These calculated values have been blurred a little, so none is exact.

Q: What is the approximate HSE06 migration barrier in all three dimensions for V(P)-mediated Se(P) diffusion in zinc-blende InP (#216, neutral charge state)? A: about 2.46 eV.
The approximate r²SCAN data give the ΔG_seg at grain boundaries for B-doped Ti at 800 K as -0.39 eV.
Note that the approximate r²SCAN+rVV10 with HSE06 band edges barrier height for holes going from NbO2 to ZrSe2 for a NbO2(101) [I41/a]/ZrSe2(0001) [P-3m1] heterostructure is -0.07 eV.
Estimated barrier height for electrons going from AlSb to InAs0.9375Sb0.0625 for the AlSb/InSb0.0625As0.9375 heterojunction, strained to GaSb (001) (approximate HSE06 + SOC): about -1.44 eV.
Turning to a complex of Hf-site Sc and O-site C in monoclinic ordered Hf0.5Zr0.5O2 (#7, an ordered alloy), the approximate HSE06 binding energy Eb (neutral pair from neutral constituents, positive if bound) amounts to about 2.6 eV.
